# Predictions of a model fitted to DFT (not calculations)

Calculations on orthorhombic Ba₂TeSe₅ (Pmmn) with ML-HSE06+D3 yield an electronic permittivity of 9.3.
Calculations on amorphous arsenic-selenium-sulfur (5 at.% As, 92 at.% Se and 3 at.% S) with ML-r2SCAN+rVV10 (remark: a learned potential made the glass) yield a density of 4.14 g/cm³.
Calculations on the ZnO(000-1)/IrSi interface with ML-r2SCAN yield an interface energy of 0.39 J/m².
Calculations on orthorhombic Sc₂CaS₄(100) surface (Pnma) (from the bulk band edges) with ML-HSE06 yield an ionization potential of 5.46 eV.
Calculations on orthorhombic Ni₈Ga₅Sc₂Gd₃Sr (Pmm2) with ML-r2SCAN yield a plasma frequency of 3.10 eV.
With ML-r2SCAN+U on a learned potential's paths, we obtain for vacancy-mediated Ag self-diffusion in orthorhombic PuCoAgO₄ (Imma) (ion charge: 1, path: the easiest) a migration barrier of 0.40 eV.
With ML-r2SCAN, we obtain for amorphous Ti26Ni30Hf28Zr16 (remark: a learned potential made the glass) a formation energy of -0.17 eV/atom.
Calculations on orthorhombic MgTa₂Si₄Sn₃Te₆ (Pmm2) with ML-r2SCAN yield a shear modulus of 27.1 GPa.
Calculations on TaS₃(10-2) (P2₁/m) on an AlSb(110) (F-43m) substrate with ML-r2SCAN+rVV10 with HSE06 band edges (remark: this method failed a lab check) yield an electron barrier of 1.03 eV.
Calculations on monoclinic PtCa₃SrO₆ (C2) with ML-r2SCAN yield a shear modulus of 57 GPa.
With ML-r2SCAN, we obtain for a-SiO₂/(Gd,Tc)Ox/a-HfO₂ (Gd:Tc = 75:25 in the interlayer) (remark: a learned potential made the glass; this method failed a lab check; the HfO2 is largely crystalline) a threshold shift of -0.374 V.
Calculations on a GaN channel with a BNdO₃ dielectric with ML-r2SCAN with hybrid band edges (remark: a learned potential made the glass; this method failed a lab check; 4f levels left out) yield an electron barrier of 2.55 eV.
Calculations on the point defect Sn_O in monoclinic Sn₂Zr₃O₈ (C2/m) (in the growth that favours it most) with ML-r2SCAN+rVV10 with HSE06 band edges (remark: further charges may be stable) yield a formation energy with Fermi level in mid gap of 3.09 eV.
Calculations on Y2GeSeI4O18 (C2/c) (at 300 K) with ML-r2SCAN yield an isotopically pure lattice thermal conductivity of 2.02 W/(m K).
Calculations on orthorhombic Ga₈Co₃Sr₃(013) surface (Immm) with ML-r2SCAN yield a work function of 3.28 eV.
Calculations on orthorhombic Mo₃ZrB₂C₂(010) surface (Amm2) with ML-RPBE yield an adsorption energy of CO by RPBE of -1.47 eV.